Properties predicted by machine learning for possibly hypothetical materials.

According to ML-r²SCAN+U, MgFeGa4O8 [Cm] (at 300 K) has a lattice thermal conductivity (kL) of 15.0 W/m·K.

According to ML-DFT (r2SCAN), AgZn2GaO4 [I-42m] (at 300 K) has a lattice thermal conductivity (kL) of 3.8 W/m·K.

According to ML-r²SCAN+U, Be2Mn3O8 [P-1] (at 300 K) has a lattice thermal conductivity (kL) of 33.3 W/m·K.

According to ML-r²SCAN+U, BaCr2O4 [Pmmn] (at 300 K) has a lattice thermal conductivity (kL) of 15.2 W/m·K.

At the ML-DFT (r2SCAN) level, Mg2BeZn2SO8 [P63/mcm] (at 300 K) shows a lattice thermal conductivity (kL) of 9.5 W/m·K.

According to ML-r²SCAN+U+rVV10, MgNiCl4 [Ia-3d] (at 300 K) has a lattice thermal conductivity (kL) of 5.3 W/m·K.

According to ML-r²SCAN+U, Rb6Co2O7 [P21/c] (at 300 K) has a lattice thermal conductivity (kL) of 0.79 W/m·K.

According to ML-DFT (r2SCAN), Li4Ca3(AsO4)3Cl [P-43n] (at 300 K) has a lattice thermal conductivity (kL) of 2.65 W/m·K.

At the ML-DFT (r2SCAN) level, Ag2SnF6 [P42/mnm] (at 300 K) shows a lattice thermal conductivity (kL) of 0.91 W/m·K.

According to ML-r²SCAN+rVV10, TlDyTe4 [P4/nbm] (at 300 K) has a lattice thermal conductivity (kL) of 0.73 W/m·K.

At the ML-r²SCAN+rVV10 level, Ac2PI2F [Ibam] (at 300 K) shows a lattice thermal conductivity (kL) of 1.87 W/m·K.

According to ML-DFT (r2SCAN), EuCO3 [Pnma] (at 300 K) has a lattice thermal conductivity (kL) of 2.59 W/m·K.

At the ML-DFT (r2SCAN) level, SrAl2Se2S2 [Cccm] (at 300 K) shows a lattice thermal conductivity (kL) of 2.79 W/m·K.

At the ML-DFT (r2SCAN) level, SmAlSnO5 [C2/c] (at 300 K) shows a lattice thermal conductivity (kL) of 4.9 W/m·K.

At the ML-r²SCAN+U level, CaNb(HfO3)2 [R-3] (at 300 K) shows a lattice thermal conductivity (kL) of 8.6 W/m·K.

According to ML-DFT (r2SCAN), InNO4 [Cmcm] (at 300 K) has a lattice thermal conductivity (kL) of 5.4 W/m·K.

At the ML-DFT (r2SCAN) level, CsSm(SO4)2 [Pnna] (at 300 K) shows a lattice thermal conductivity (kL) of 1.19 W/m·K.

According to ML-DFT (r2SCAN), SmNbO4 [C2/c] (at 300 K) has a lattice thermal conductivity (kL) of 4.1 W/m·K.

According to ML-r²SCAN+U, zinc orthogermanate (Zn2GeO4) [Pnma] (at 300 K) has a lattice thermal conductivity (kL) of 9.6 W/m·K.

At the ML-DFT (r2SCAN) level, Cs2LiGaAs2 [Cmce] (at 300 K) shows a lattice thermal conductivity (kL) of 1.45 W/m·K.

At the ML-DFT (r2SCAN) level, BaBeBi2Se2O11 [Imm2] (at 300 K) shows a lattice thermal conductivity (kL) of 1.16 W/m·K.

According to ML-DFT (r2SCAN), Y(IO3)3 [P63] (at 300 K) has a lattice thermal conductivity (kL) of 0.96 W/m·K.

At the ML-r²SCAN+U level, Sr3MnTi2O9 [P63mc] (at 300 K) shows a lattice thermal conductivity (kL) of 4.1 W/m·K.

At the ML-r²SCAN+U level, SrCa5Sn2O10 [Cm] (at 300 K) shows a lattice thermal conductivity (kL) of 2.76 W/m·K.

According to ML-DFT (r2SCAN), Sr5Li2O8 [I4/mmm] (at 300 K) has a lattice thermal conductivity (kL) of 2.95 W/m·K.

At the ML-r²SCAN+U level, Sr4La2Co8Ge3O22 [P21] (at 300 K) shows a lattice thermal conductivity (kL) of 1.76 W/m·K.

According to ML-r²SCAN+rVV10, HgAl5Te8 [P-42m] (at 300 K) has a lattice thermal conductivity (kL) of 1.50 W/m·K.

At the ML-DFT (r2SCAN) level, yttrium oxyorthosilicate (Y2SiO5) [Pnma] (at 300 K) shows a lattice thermal conductivity (kL) of 7.7 W/m·K.

According to ML-r²SCAN+U, CaFeAlO4 [Cmcm] (at 300 K) has a lattice thermal conductivity (kL) of 15.0 W/m·K.

According to ML-DFT (r2SCAN), BeAs4 [P21/c] (at 300 K) has a lattice thermal conductivity (kL) of 12.3 W/m·K.

According to ML-DFT (r2SCAN), KZn4AsP2 [R-3m] (at 300 K) has a lattice thermal conductivity (kL) of 1.52 W/m·K.

At the ML-r²SCAN+U level, Ra4FeCoSbAsO12 [P21/c] (at 300 K) shows a lattice thermal conductivity (kL) of 2.50 W/m·K.